KNaAuP (Amm2) was studied in ML-r2SCAN+rVV10 shifted to the HSE06 gap, where its ideal solar cell efficiency η (thickness L = 0.5 μm, direct absorption) equals 22.7 %.